Estimates for ideal, clean interfaces

fluorite-type nickel disilicide (111) on top of orthorhombic calcium scandate (001) was studied in surrogate r²SCAN+rVV10 (remark: this method failed a lab check: work of separation), where its interfacial work of separation equals 1.44 J/m2.
Within surrogate r²SCAN+rVV10, D8m pentavanadium trisilicide (100) on top of tetragonal niobium tetratelluride (110) is found to have an interfacial work of separation of 3.04 J/m2.
Within surrogate r²SCAN+rVV10, the scandium phosphate (100)–titanium aluminide (101) interface (remark: this method failed a lab check: a work of adhesion's change between two substrates) is found to have an interfacial work of separation of 0.88 J/m2.
cubic vanadium dihydride (111) on top of cubic lanthanum monotelluride (100) was studied in surrogate r²SCAN+rVV10, where its interfacial work of separation equals 1.14 J/m2.
Within surrogate r²SCAN+rVV10, hexagonal Ta2AlC(0001) on top of γ′-Cu3Al(001) is found to have an interfacial work of separation of 4.42 J/m2.
cubic hafnium oxide (110) on top of monoclinic Cu2SiS3(010) was studied in surrogate r²SCAN+rVV10, where its interfacial work of separation equals 1.94 J/m2.
Within surrogate r²SCAN+rVV10, orthorhombic Fe3Al2Si4(010) on top of trigonal germanium dioxide (01-11) (remark: this method failed a lab check: work of separation) is found to have an interfacial work of separation of 2.7 J/m2.
Within surrogate r²SCAN+rVV10, Im-3m V(111) on P63/mmc Dy(0001) is found to have an interfacial work of separation of 3.3 J/m2.
Within surrogate r²SCAN+rVV10, Pmmn Cu3Ge(100) on Pnma NiGe(011) is found to have an interfacial work of separation of 2.1 J/m2.
Within surrogate r²SCAN+rVV10, Pm-3m TbMg(100) on P63/mmc Dy(10-10) is found to have an interfacial work of separation of 2.12 J/m2.
Pm-3m YAg(100) on Fm-3m KF(100) was studied in surrogate r²SCAN+rVV10 (remark: this method failed a lab check: work of separation), where its interfacial work of separation equals 0.86 J/m2.
orthorhombic lead bromide (001) on top of rhombohedral MgB9N(0001) was studied in surrogate r²SCAN+rVV10, where its interfacial work of separation equals 0.63 J/m2.
Within surrogate r²SCAN+rVV10, the lanthanum oxide (0001)–nickel(001) interface (remark: this method failed a lab check: a work of adhesion's change between two substrates) is found to have an interfacial work of separation of 1.57 J/m2.
fluorite-type dysprosium dihydride (111) on top of CsCl-type SmRh(111) was studied in surrogate r²SCAN+rVV10, where its interfacial work of separation equals 2.13 J/m2.
Within surrogate r²SCAN+rVV10, AlB2-type ThNi2(10-10) on top of CrB-type nickel monoboride (110) is found to have an interfacial work of separation of 5.06 J/m2.
Within surrogate r²SCAN+rVV10, Fm-3m Pt(100) on P63/mmc MoS2(0001) (remark: this method failed a lab check: work of separation) is found to have an interfacial work of separation of 1.71 J/m2.